Machine-learning estimates, not calculations

The complex formed by F at a substitutional site and Se at a substitutional site in Si was studied in ML-estimated HSE06 (remark: shallow levels aren't counted), where its charge-state transition level (+/0) under the CBM equals 0.24 eV.

Within surrogate HSE06, the complex formed by a substitutional Nb impurity at the Hf site and a substitutional Re impurity at the Hf site in monoclinic HfO2 (P21/c) (remark: shallow levels aren't counted) is found to have a charge-state transition level (3+/2+) under the CBM of 3.32 eV.